{"formula": "SrHf0.5Ti0.5O3/CaTiO3 on SrHf0.25Ge0.75O3(001)", "xc": "an ML model of a dielectric-dependent hybrid with spin–orbit coupling", "remark": "this method failed a lab check", "CBO (CaTiO3 relative to SrHf0.5Ti0.5O3) [eV]": -0.67}
{"formula": "Si0.5625Ge0.4375/AlP on GaAs(001)", "xc": "ML-HSE06 with spin–orbit coupling", "remark": "this method failed a lab check", "CBO (AlP relative to Si0.5625Ge0.4375) [eV]": -0.14}